# Output of a DFT surrogate for known or invented materials (not simulated directly)

Calculations on Be26Si3P16 [C222] with ML-r2SCAN meta-GGA yield a clamped-ion dielectric permittivity ε(∞) of 10.9.

Calculations on cubic LaIr4Sn [F-43m] with ML-r2SCAN meta-GGA yield an intraband plasma frequency of 2.85 eV.

Calculations on a dilute Sn solute in Ru [P63/mmc] with ML-r2SCAN meta-GGA yield an enthalpy of solution from the pure element of 0.83 eV.

Calculations on a-Ge10S53Te37 with ML-r²SCAN+D3 (remark: a learned potential made the glass) yield a formation energy of 0.00 eV atom⁻¹.

Calculations on orthorhombic Sb2BiSiS4 [Pmn2_1] with ML-r2SCAN meta-GGA yield a modulus of rigidity of 8.1 GPa.

With ML-HSE06 hybrid DFT, we obtain for orthorhombic Y3Sc8Ga2S10 [Pmmm] an estimated band gap of 0.00 eV.

With ML-r²SCAN+rVV10 with HSE06 band edges, we obtain for 1L-α-In2Se3 (octahedral In down)/As (0001) (remark: this method failed a lab check) an Ec − EF at the interface of -0.32 eV.

With ML-r2SCAN meta-GGA, we obtain for a-Hf0.73Al0.27OxNy (N/(N+O) = 0.62) (remark: a learned potential made the glass) a static relative permittivity εr of 21.7.

With ML-r²SCAN+rVV10 with HSE06 band edges, we obtain for ZrTe2 (0001)/cubic ZnS (111)A (remark: this method failed a lab check) an Ec − EF at the interface of 2.77 eV.

With ML-r2SCAN meta-GGA, we obtain for V4GaSi3Ag4 [P1] a bulk resistivity at room temperature of 65 μΩ-cm.

With ML-r²SCAN+rVV10, we obtain for a-Si0.28B0.11C0.34N0.27 (2.196 g/cm3) (remark: a learned potential made the glass) a Young's modulus (Y) of 161 GPa.

Calculations on tetragonal CuIn2O4 [I4_1/amd] with ML-r²SCAN and HSE06 yield an εs of 14.2.